Values estimated by a neural network for possibly hypothetical materials (not simulated directly)

ML-r2SCAN run on Cs2Ca2TeO6 in R-3 finished: ε_s = 9.7
ML-r2SCAN run on KAgCO3 in Ibca finished: ε_s = 6.31
ML-PBEsol+U run on ThTaO4 in C2/m finished: ε_s = 21.3
ML-r²SCAN and HSE06 run on Mg3InN3 in P42/nmc finished: ε_s = 14.8
ML-r2SCAN run on LaAuOSe in Cmme finished: ε_s = 18.9
ML-r²SCAN+U and HSE06 run on CoGe2F6 in C2/c finished: ε_s = 7.9
ML-r2SCAN run on La(IO3)3 in Cc finished: ε_s = 12.0
ML-r²SCAN+U and HSE06 run on SbAlO3 in Pnma finished: ε_s = 34.4
ML-HSEsol run on K2SBr6 in I4/m finished: ε_s = 10.7
ML-r²SCAN and r²SCAN+rVV10 run on Ti2N2ICl in Pca21 finished: ε_s = 27.1
ML-r²SCANh run on SbNbO4 in P42/mnm finished: ε_s = 107
ML-r2SCAN run on Na10Nb5V2As3O30 in P1 finished: ε_s = 28.0
ML-r²SCAN+U and HSE06 run on Ga2AsPO6 in R-3 finished: ε_s = 10.4
ML-r2SCAN run on Sr9ZrSc3Rh3O20 in R-3c finished: ε_s = 15.9
ML-r2SCAN run on ordered Hg0.5Cd0.5S in Cm finished: ε_s = 14.5
ML-r2SCAN run on K2CdMo2S8·2H2O in P-1 finished: ε_s = 7.0
ML-r2SCAN run on LiMgScTeO6 in R3 finished: ε_s = 13.0
ML-r²SCANh run on NaYZnWO6 in P21 finished: ε_s = 19.5
ML-r2SCAN run on Ba2HfTi3O10 in P2/c finished: ε_s = 35.7
ML-r2SCAN run on BaNiP4N8 in C2/m finished: ε_s = 10.6
ML-r²SCAN+U and HSE06 run on TlCoPO4 in P21 finished: ε_s = 11.4
ML-r²SCAN+U and HSE06 run on Cr3FeCo4O10 in P1 finished: ε_s = 11.3
ML-r2SCAN run on Cu3Nb2O8 in P-3c1 finished: ε_s = 20.2
ML-r2SCAN run on Cr2(OH)3Cl3 in Fdd2 finished: ε_s = 6.16